Estimated by a model fitted to DFT

When Cr (100) on a CuPN$_2$ (101) substrate is calculated with ML-estimated r2SCAN+rVV10 (remark: this method failed a lab check: work of separation), the ideal work of separation is 2.85 J/m².
We ran ML-estimated r2SCAN+rVV10 on VH$_2$ (110) on a NbRh$_3$ (100) substrate and found that its ideal work of separation is 3.64 J/m².
We ran ML-estimated r2SCAN+rVV10 on Pnma Co2Si(100) on Pm-3n W(100) and found that its ideal work of separation is 6.01 J/m².
We ran ML-estimated r2SCAN+rVV10 on Pm-3m PrB6(111) on R-3m PtCoO2(0001) and found that its ideal work of separation is 4.9 J/m².
When CoSn$_2$ (100) on a LiO (0001) substrate is calculated with ML-estimated r2SCAN+rVV10 (remark: this method failed a lab check: work of separation), the ideal work of separation is 0.84 J/m².
We ran ML-estimated r2SCAN+rVV10 on YPd$_3$ (100) on a Gd$_3$BiO$_3$ (100) substrate (remark: this method failed a lab check: work of separation) and found that its ideal work of separation is 2.26 J/m².
When V$_6$Si$_5$ (011) on a Bi$_2$Al$_4$O$_9$ (010) substrate is calculated with ML-estimated r2SCAN+rVV10 (remark: this method failed a lab check: work of separation), the ideal work of separation is 1.06 J/m².
We ran ML-estimated r2SCAN+rVV10 on R-3m KDyS2(10-11) on Pnma SnSe(100) and found that its ideal work of separation is 0.34 J/m².
When TiC (100) on an YGa$_2$ (10$\bar{1}$1) substrate is calculated with ML-estimated r2SCAN+rVV10, the ideal work of separation is 1.8 J/m².
We ran ML-estimated r2SCAN+rVV10 on Fm-3m TiN(100) on P21/c NdSe2(100) (remark: this method failed a lab check: work of separation) and found that its ideal work of separation is 0.99 J/m².
We ran ML-estimated r2SCAN+rVV10 on R-3m LiPb(11-20) on Pnma GaO2H(100) (remark: this method failed a lab check: work of separation) and found that its ideal work of separation is 0.61 J/m².
When P63/mmc Zn(0001) on Pm-3n Mo3Si(111) is calculated with ML-estimated r2SCAN+rVV10, the ideal work of separation is 3.3 J/m².
We ran ML-estimated r2SCAN+rVV10 on Fm-3m Co(111) on P-3m1 La2O3(0001) (remark: this method failed a lab check: work of separation) and found that its ideal work of separation is 1.26 J/m².
When WSi$_2$ (001) on a MgS (100) substrate is calculated with ML-estimated r2SCAN+rVV10 (remark: this method failed a lab check: work of separation), the ideal work of separation is 0.68 J/m².
When Fm-3m Rh(110) on Fm-3m HfN(100) is calculated with ML-estimated r2SCAN+rVV10, the ideal work of separation is 3.76 J/m².
When Pnma NiGe(011) on Fm-3m ThGe(100) is calculated with ML-estimated r2SCAN+rVV10, the ideal work of separation is 1.93 J/m².
When Zr$_5$Te$_6$ (11$\bar{2}$0) on a FeCo (110) substrate is calculated with ML-estimated r2SCAN+rVV10, the ideal work of separation is 2.76 J/m².
We ran ML-estimated r2SCAN+rVV10 on PtSe$_2$ (0001) on a TbTe (100) substrate and found that its ideal work of separation is 0.85 J/m².
We ran ML-estimated r2SCAN+rVV10 on TaTe$_4$ (100) on a TaN (11$\bar{2}$0) [P$\bar{6}$2m] substrate and found that its ideal work of separation is 0.44 J/m².
When La (111)/LiNbO$_3$ (11$\bar{2}$0) (lithium niobate structure) is calculated with ML-estimated r2SCAN+rVV10 (remark: this method failed a lab check: a work of adhesion's change between two substrates), the ideal work of separation is 1.9 J/m².
We ran ML-estimated r2SCAN+rVV10 on NbPd$_3$ (112) on a Pt$_3$Si (110) substrate and found that its ideal work of separation is 3.93 J/m².
When TiRe (100) on a Nb$_2$C (100) substrate is calculated with ML-estimated r2SCAN+rVV10, the ideal work of separation is 5.62 J/m².
We ran ML-estimated r2SCAN+rVV10 on Re (10$\bar{1}$0) on a BaSiO$_3$ (001) substrate (remark: this method failed a lab check: work of separation) and found that its ideal work of separation is 1.51 J/m².
We ran ML-estimated r2SCAN+rVV10 on VIr$_3$ (110) on a NaScO$_2$ (0001) substrate (remark: this method failed a lab check: work of separation) and found that its ideal work of separation is 0.79 J/m².